Surrogate-model predictions

When I41/amd HfSiO4(100) on P-3m1 Pr2O3(0001) is calculated with ML-estimated r2SCAN+rVV10, the work per unit area to separate the interface into two free surfaces is 1.7 J/m2.

We ran ML-estimated r2SCAN+rVV10 on Pnnm CrB4(001) on Pm-3m ErMg(111) and found that its work per unit area to separate the interface into two free surfaces is 3.7 J/m2.